Task: estimate the ML-r2SCAN+rVV10 result for Pm-3m NbRh3(100) on F-43m ScPdSb(110) (remark: this method failed a lab check).
Answer: work of separation 3.32 J/m²

Task: estimate the ML-r2SCAN+rVV10 result for cobalt monosilicide (100) deposited on vanadium nitride (100) (remark: this method failed a lab check).
Answer: work of separation 2.28 J/m²

Q: What does ML-r2SCAN+rVV10 give for tungsten diboride (0001) deposited on aluminum antimonide (110), coincidence cell 3 (remark: this method failed a lab check)?
A: The work of separation is 2.74 J/m².

Task: estimate the ML-r2SCAN+rVV10 result for Pnma CaTiO3(100) on Fd-3m ZnAl2O4(100) (remark: this method failed a lab check).
Answer: work of separation 3.25 J/m²

Q: What does ML-r2SCAN+rVV10 give for hafnium(0001) deposited on SrTl(111) (remark: this method failed a lab check)?
A: The work of separation is 2.23 J/m².

Q: What does ML-r2SCAN+rVV10 give for copper(111) deposited on germanium(111) (remark: this method failed a lab check)?
A: The work of separation is 2.38 J/m².

Task: estimate the ML-r2SCAN+rVV10 result for TaNi2(110) deposited on arsenic telluride (100) (remark: this method failed a lab check).
Answer: work of separation 2.00 J/m²

Q: What does ML-r2SCAN+rVV10 give for lanthanum hexaboride (111) deposited on zirconium trisulfide (001) (remark: this method failed a lab check)?
A: The work of separation is 0.53 J/m².

Task: estimate the ML-r2SCAN+rVV10 result for zinc monoarsenide (100) deposited on iron(II) fluoride (110) (remark: this method failed a lab check).
Answer: work of separation 0.81 J/m²

Task: estimate the ML-r2SCAN+rVV10 result for P63/mmc Hf2S(10-10) on Pca21 ZrO2(110) (remark: this method failed a lab check).
Answer: work of separation 1.89 J/m²

Task: estimate the ML-r2SCAN+rVV10 result for I4/mmm Gd2BiO2(001) on P3121 BaZnO2(01-12) (remark: this method failed a lab check).
Answer: work of separation 2.25 J/m²

Task: estimate the ML-r2SCAN+rVV10 result for AuZn(100) deposited on barium stannate (110) (remark: this method failed a lab check).
Answer: work of separation 1.75 J/m²

Task: estimate the ML-r2SCAN+rVV10 result for InGaO3(10-10) deposited on strontium zinc oxide (001), coincidence cell 3 (remark: this method failed a lab check).
Answer: work of separation 1.58 J/m²

Task: estimate the ML-r2SCAN+rVV10 result for F-43m ZnSe(111)A on P-3m1 MgBr2(0001) (remark: this method failed a lab check).
Answer: work of separation 0.26 J/m²

Task: estimate the ML-r2SCAN+rVV10 result for tantalum(100) deposited on beryllium oxide (11-20) (remark: this method failed a lab check).
Answer: work of separation 1.24 J/m²

Task: estimate the ML-r2SCAN+rVV10 result for Co2MnSi(110) deposited on InGaN2(010) [wurtzite (10-10)] (remark: this method failed a lab check).
Answer: work of separation 2.48 J/m²

Task: estimate the ML-r2SCAN+rVV10 result for nickel antimonide (0001) deposited on barium telluride (100) (remark: this method failed a lab check).
Answer: work of separation 1.26 J/m²

Q: What does ML-r2SCAN+rVV10 give for cobalt monoboride (001) deposited on platinum(II) sulfide (100) (remark: this method failed a lab check)?
A: The work of separation is 2.61 J/m².

Task: estimate the ML-r2SCAN+rVV10 result for palladium(II) selenide (001) deposited on ilmenite-type calcium stannate (0001) (remark: this method failed a lab check).
Answer: work of separation 0.82 J/m²

Q: What does ML-r2SCAN+rVV10 give for Pm-3m LaZn(110) on 4H SiC(10-10) (remark: this method failed a lab check)?
A: The work of separation is 3.06 J/m².

Q: What does ML-r2SCAN+rVV10 give for Pm-3m HoMg(100) on P41212 TeO2(110) (remark: this method failed a lab check)?
A: The work of separation is 5.83 J/m².

Q: What does ML-r2SCAN+rVV10 give for yttrium niobate (010) deposited on niobium-tin(100) (remark: this method failed a lab check)?
A: The work of separation is 1.79 J/m².

Task: estimate the ML-r2SCAN+rVV10 result for neodymium oxychloride (001) deposited on hafnium oxide (001) (Pbca) (remark: this method failed a lab check).
Answer: work of separation 0.98 J/m²

Q: What does ML-r2SCAN+rVV10 give for Pnma GdAlO3(110) on I4/mmm Bi2O2Se(103) (remark: this method failed a lab check)?
A: The work of separation is 1.35 J/m².